Approximate values from a learned model for possibly hypothetical materials (not calculations)

ML-r²SCAN run on GaN (0001) contacted by Nb₆C₅ finished: interfacial energy γ = 0.09 J m⁻²
ML-r²SCAN run on β-Ga₂O₃ (001) contacted by Cu finished: interfacial energy γ = 1.91 J m⁻²
ML-r²SCAN run on AlGaSb₂ (001) contacted by TiB₂ finished: interfacial energy γ = 2.19 J m⁻²
ML-r²SCAN run on AuSn on BeTe(110) finished: interfacial energy γ = 0.70 J m⁻²
ML-r²SCAN run on Sc3Si5 on CdS(10-10) finished: interfacial energy γ = -0.69 J m⁻²
ML-r²SCAN run on β-Ga₂O₃ (100) contacted by Dy finished: interfacial energy γ = -6.87 J m⁻²
ML-r²SCAN run on Be2Fe on ZnO(10-10) finished: interfacial energy γ = -0.72 J m⁻²
ML-r²SCAN run on BeTe (001) contacted by Hf₂Cu finished: interfacial energy γ = 0.52 J m⁻²
ML-r²SCAN run on Y on ZnO(0001) finished: interfacial energy γ = -7.10 J m⁻²
ML-r²SCAN run on c-BN (001) contacted by ZrCu₅ finished: interfacial energy γ = 3.28 J m⁻²
ML-r²SCAN run on AlSb (001) contacted by HfMo₂ finished: interfacial energy γ = 0.73 J m⁻²
ML-r²SCAN run on AlGaN₂ (101̄0) contacted by V₂AlC finished: interfacial energy γ = 0.89 J m⁻²
ML-r²SCAN run on Si (001) contacted by Er₂Pt, with Zn segregated at the interface finished: interfacial energy γ = -0.01 J m⁻²
ML-r²SCAN run on GaN (101̄0) contacted by Gd₃Si₅ finished: interfacial energy γ = 0.49 J m⁻²
ML-r²SCAN run on InAlP₂ (001) contacted by TiH₂ finished: interfacial energy γ = 0.57 J m⁻²
ML-r²SCAN run on GaN (0001) contacted by TaCr₂ finished: interfacial energy γ = 1.15 J m⁻²